Estimated by a model fitted to DFT

compound & theory & remark & work of separation W_sep [J m⁻²] \\
\hline
fcc Pd (100)/triclinic Bi4O7 (010) stack & surrogate r2SCAN+rVV10 & this method failed a lab check: work of separation & 1.15 \\
Fm-3m HoS(100) on Pm-3m FeRh(110) & surrogate r2SCAN+rVV10 & - & 2.05 \\
P63/mmc MnBi(10-10) on Fm-3m LaSe(100) & surrogate r2SCAN+rVV10 & - & 0.99 \\
β-MoTe2 (001)/cubic ScNiSb (110) stack & surrogate r2SCAN+rVV10 & this method failed a lab check: work of separation & 0.83 \\
hexagonal Ti2AlC (0001)/C15 YRh2 (100) stack & surrogate r2SCAN+rVV10 & - & 4.21 \\
C15 YRh2 (111)/rhombohedral MoS2 (0001) stack & surrogate r2SCAN+rVV10 & this method failed a lab check: work of separation & 1.89 \\
cubic PrB6 (111)/cubic PdCu3 (111) stack & surrogate r2SCAN+rVV10 & - & 2.34 \\
Fm-3m Pb(110) on P42/mnm Ti2N(110) & surrogate r2SCAN+rVV10 & - & 2.62 \\